{"compound": "La4Gd2O9", "space_group": "P1", "method": "ML-r2SCAN meta-GGA", "isotopically pure average lattice thermal conductivity at room temperature (r2SCAN, BTE) [W/mK]": 3.8}
{"compound": "NaTlNb2Se4", "space_group": "I213", "system": "at 300 K", "method": "ML-r2SCAN meta-GGA", "phonon thermal conductivity of the isotopically pure crystal [W/mK]": 1.46}